Cs4ZrO4 (P21/c); ML-r²SCAN; mh* 10.1 mₑ
B4 Cd2 O11 Sc2 (P-1, triclinic); ML-r²SCAN; mh* 3.7 mₑ
SbB3O6 (Pmm2); ML-r²SCAN; mh* 1.55 mₑ
Bi2 Ca1 Se4 (Cmcm, orthorhombic); ML-r2SCAN+rVV10; mh* 0.60 mₑ
Ge3 Mn2 O12 Ti1 Zr1 (P21/c, monoclinic); ML-r2SCAN+U; mh* 14.7 mₑ
B8H20N6O4Cl2 (P-1); ML-r2SCAN+rVV10; mh* 10.3 mₑ
Al2 As3 In1 (Cc, monoclinic); ML-r²SCAN; mh* 0.52 mₑ
Br50 Ce7 Cs7 Li7 Rb6 Sr1 (P-1, triclinic); ML-r2SCAN+rVV10; mh* 8.5 mₑ